In place of calculations or measurements, all entries below give a machine-learned model's estimate of what the named method would yield. Some random noise has been added.

In ML-estimated HSE06, the defect-pair binding energy (all species neutral, positive for attraction) associated with substitutional H on the O site with the C_O substitutional defect as its nearest neighbour in β-Ga2O3 is -0.28 eV.
Note on the Ni interstitial adjacent to an extra Ag atom between lattice sites in AlN (P63mc) (remark: all defects neutral): pair binding energy with ML-estimated HSE06 is about 1.9 eV.
In ML-estimated r2SCAN, the energy of segregation (dopant at the optimal interface site minus dopant in the semiconductor) associated with the Fe_i defect at the amorphous Dy0.6Hf0.4O1.7/SiGe3(001) interface (remark: an idealized interface; a learned potential made the glass) is -4.3 eV.
In the case of Pd(111) on ZrO2(110) (polar orthorhombic hafnia structure) with 1.3 atoms/nm² of B trapped beneath the film (remark: not checked against measurements), the work of separation from ML-estimated r2SCAN is about 1.2 J/m².
The ML-estimated r2SCAN value of the dopant segregation energy (positive if the dopant prefers the semiconductor interior to every interface site) for the HfN/Si(111) heterointerface hosting the Zn-on-Si substitution (remark: an idealized interface) is -1.22 eV.
For S occupying one Si site at the junction of TiPt8 and Si(110) (remark: an idealized interface), ML-estimated r2SCAN gives the dopant segregation energy (positive if the dopant prefers the semiconductor interior to every interface site) as about -2.20 eV.
Applied to bulk hexagonal BN with Sb on the B sublattice sitting right next to the Bi_N substitutional defect, ML-estimated HSE06 gives the pair binding energy (energy of the isolated neutral defects minus that of the neutral pair) as about 2.1 eV.
Note that the ML-estimated HSE06 capture energy (drop in energy on adding one neutral interstitial to the neutral cluster) for a vacancy decorated with four Bi on adjacent substitutional sites in silicon after capturing the Ti interstitial is about 0.3 eV.
Modelling the CuZn(110)/FeSi-type CoSi(110) stack with 9.2 S atoms per square nanometre between the layers (remark: this method has passed no lab check, and failed one on pairs that react) with ML-estimated r2SCAN+rVV10, one finds that the relaxed work of separation (impurity left on the energetically preferred surface) is about 1.4 J/m².
The segregation energy (minimum dopant energy over interface sites minus its energy within the semiconductor) that ML-estimated r2SCAN assigns to a substitutional Bi atom located at the Ge(001)/LaSi (FeB type) boundary (remark: an idealized interface) is about -1.8 eV.
Checked the ML-estimated r2SCAN+rVV10 relaxed work of separation (impurity left on the energetically preferred surface) for N-ended ε-Fe2N-type Ta2N(-12-11) coated with Ag(111), with a sheet density of 5.9e14 O atoms per cm² at the boundary (remark: this method has passed no lab check, and failed one on pairs that react) and got 1.13 J/m².
ML-estimated HSE06 | an added N atom on top of the layer with a single vanadium atom replacing Mo as its nearest neighbour in monolayer MoSe2 | neutral binding energy (referenced to the two isolated neutral defects, positive if pairing is favoured) | 0.8 eV
In the case of the Au(111)/rock salt-type KCl(001) boundary decorated with 1.2e15 B atoms per square centimetre (remark: not checked against measurements), the relaxed work of separation from ML-estimated r2SCAN is 0.08 J/m2.
With ML-estimated r2SCAN, the interface segregation energy (referenced to the dopant inside the semiconductor, negative if the best interface site attracts it) for one W atom in an interstitial position at the Si(110) face beneath a layer of TiIr (remark: an idealized interface) is about -2.6 eV.
With exchange and correlation described by ML-estimated HSE06, the defect-defect binding energy for the nearest-neighbour configuration of the Ru interstitial and substitutional Mg on the Si site in SiGe (F-43m) (remark: all defects neutral) is about 1.8 eV.
Within ML-estimated HSE06, the neutral-state binding energy for one Br atom in place of a host S atom and Br substituting for S in adjacent positions in the monolayer WS2 lattice comes to about 0.9 eV.
For reference, the ML-estimated r2SCAN best-site segregation energy (interface minus semiconductor interior) for the Ti_i defect located at the Si(110)/PdCu3 boundary (remark: an idealized interface) is -2.34 eV.
Next is an interface between Ni3Ge and Ge(001) containing an extra Al atom between lattice sites (remark: an idealized interface), where ML-estimated r2SCAN puts the segregation energy at about -3.0 eV.
